Machine-learning estimates, not calculations

ML-predicted r2SCAN+rVV10 gives Fm$\bar{3}$m Th(111) on R$\bar{3}$m RbErS$_2$(10$\bar{1}$1) (remark: this method failed a lab check: work of separation) a work of separation W$_{sep}$ of 1.04 J/m².

ML-predicted r2SCAN+rVV10 gives Cmce Ga(001) on P6$_3$/mcm Zr$_5$Si$_3$(10$\bar{1}$1) a work of separation W$_{sep}$ of 2.83 J/m².

ML-predicted r2SCAN+rVV10 gives I$\bar{4}$2m Zr$_3$GeO$_8$(001) on Cmmm CdUO$_4$(010) a work of separation W$_{sep}$ of 0.87 J/m².

ML-predicted r2SCAN+rVV10 predicts that P4/mbm Hf$_3$Si$_2$(110) on Pm$\bar{3}$n Mo$_3$Ga(110) has a work of separation W$_{sep}$ of 5.06 J/m².

ML-predicted r2SCAN+rVV10 gives R3m NiS(10$\bar{1}$1) on P4/mmm NbRu(101) a work of separation W$_{sep}$ of 3.5 J/m².

ML-predicted r2SCAN+rVV10 gives Fm$\bar{3}$m ScSb(100) on P6$_3$/mmc PtSb(10$\bar{1}$0) a work of separation W$_{sep}$ of 0.73 J/m².

ML-predicted r2SCAN+rVV10 gives P-6m2 LiPd(10-11) on Fm-3m Au(111) a work of separation W$_{sep}$ of 2.45 J/m².

ML-predicted r2SCAN+rVV10 predicts that Al(001) bonded to rutile-structured TiO$_2$(100) (remark: this method failed a lab check: a work of adhesion's change between two substrates) has a work of separation W$_{sep}$ of 1.19 J/m².

ML-predicted r2SCAN+rVV10 predicts that F-43m InAs(100) on Ibam SiSe2(010) has a work of separation W$_{sep}$ of 0.39 J/m².

ML-predicted r2SCAN+rVV10 gives P6$_3$/mmc Co(0001) on Pnma TiSi(210) a work of separation W$_{sep}$ of 3.88 J/m².

ML-predicted r2SCAN+rVV10 predicts that P6/mmm ZrB$_2$(10$\bar{1}$1) on I4/mmm Ca$_4$As$_2$O(001) (remark: this method failed a lab check: work of separation) has a work of separation W$_{sep}$ of 1.81 J/m².

ML-predicted r2SCAN+rVV10 gives Pnma TiB(001) on Fm$\bar{3}$m ZrO$_2$(111) (remark: this method failed a lab check: work of separation) a work of separation W$_{sep}$ of 2.18 J/m².